Estimated by a model fitted to DFT

[ML-estimated r2SCAN+rVV10] titanium monoboride (001) (Pnma)/lithium(100) (Im-3m) interface: interfacial work of separation = 2.47 J/m²
[ML-estimated r2SCAN+rVV10] Ti3O(0001) (P-31c)/lanthanum hexaboride (111) (Pm-3m) interface: interfacial work of separation = 4.04 J/m²
[ML-estimated r2SCAN+rVV10] Pt5Se4(001) (P2_1/c)/Zr5Ge3(10-10) (P6_3/mcm) interface: interfacial work of separation = 3.23 J/m²
[ML-estimated r2SCAN+rVV10] silver(110) (Fm-3m)/pentamolybdenum trisilicide (110) (I4/mcm) interface: interfacial work of separation = 2.51 J/m²
[ML-estimated r2SCAN+rVV10] yttrium monosilicide (111) (Cmcm)/lanthanum scandate (001) (Pnma) interface (remark: this method failed a lab check: work of separation): interfacial work of separation = 1.81 J/m²
[ML-estimated r2SCAN+rVV10] film of chromium(110) on scheelite-structured barium tungstate (001) (remark: this method failed a lab check: a work of adhesion's change between two substrates): interfacial work of separation = 1.4 J/m²
[ML-estimated r2SCAN+rVV10] Pnnm CrB4(001) on P63/mmc LiO(0001) (remark: this method failed a lab check: work of separation): interfacial work of separation = 1.02 J/m²
[ML-estimated r2SCAN+rVV10] Nb4N5(100) (I4/m)/Ta3AlC2(0001) (P6_3/mmc) interface: interfacial work of separation = 3.77 J/m²